Properties predicted by machine learning for known or invented materials (not first-principles results):

Compound & Method & Remark & Effective work function [eV] \\
\hline
a-Al$_2$O$_3$ with a Hf$_3$Y metal gate & ML-DFT-r2SCAN & a learned potential made the glass; this method failed a lab check & 3.48 \\
a-Al$_2$O$_3$ with a largely disordered Ca$_3$Al metal gate & ML-DFT-r2SCAN & a learned potential made the glass; this method failed a lab check & 3.13 \\
a-Al$_2$O$_3$ with a crystalline VTi metal gate, with 4.5 interfacial O atoms per nm² & ML-DFT-r2SCAN & a learned potential made the glass; this method failed a lab check & 3.65 \\
a-Al$_2$O$_3$ with a Mo$_3$La metal gate & ML-DFT-r2SCAN & a learned potential made the glass; this method failed a lab check & 3.44 \\
crystalline Ni3Ti on amorphous ZrO2 & ML-DFT-r2SCAN & a learned potential made the glass; this method failed a lab check & 3.95 \\
a-SiO$_2$ with a LaW metal gate & ML-DFT-r2SCAN & a learned potential made the glass; this method failed a lab check & 3.05 \\
a-HfO$_2$ with a Cd$_3$Co metal gate & ML-DFT-r2SCAN & a learned potential made the glass; this method failed a lab check & 3.81 \\
a-Al$_2$O$_3$ with a Si metal gate & ML-DFT-r2SCAN & a learned potential made the glass; this method failed a lab check & 3.90 \\
largely disordered IrNi on amorphous SiO2 & ML-DFT-r2SCAN & a learned potential made the glass; this method failed a lab check & 4.82 \\
a-Al$_2$O$_3$ with a crystalline MoTc metal gate, with 2 interfacial O atoms per nm² & ML-DFT-r2SCAN & a learned potential made the glass; this method failed a lab check & 4.49 \\
a-Al$_2$O$_3$ with a crystalline W$_3$MoC$_4$ metal gate, with 2 interfacial O atoms per nm² & ML-DFT-r2SCAN & a learned potential made the glass; this method failed a lab check & 4.99 \\
a-Al$_2$O$_3$ with an In$_3$Cu metal gate & ML-DFT-r2SCAN & a learned potential made the glass; this method failed a lab check & 3.99 \\